S on Be's site in BeB2S4 (P42/m) (in the growth that favours it most) was studied in ML-r2SCAN with HSE06 band edges (remark: further charges may be stable), where its formation energy with Fermi level in mid gap equals 1.77 eV.

Within ML-r2SCAN with HSE06 band edges, the Zn interstitial in Ac₂TiO₅ (Pnma, #62) (in the growth that favours it most) (remark: further charges may be stable) is found to have a formation energy with Fermi level in mid gap of 0.82 eV.